1. amorphous Hf34Si33Zr24Ni9 oxide: ML-r²SCAN with HSE06's shift (remark: a learned potential made the glass; this method failed a lab check) index of refraction at 633 nm 1.900
2. melt-quenched amorphous silicon tellurium yttrium aluminum oxynitride (Te/(Si+Te+Y+Al) = 0.27, Y/(Si+Te+Y+Al) = 0.15, Al/(Si+Te+Y+Al) = 0.08, N/(N+O) = 0.42): ML-r²SCAN with HSE06's shift (remark: a learned potential made the glass; this method failed a lab check) index of refraction at 633 nm 2.035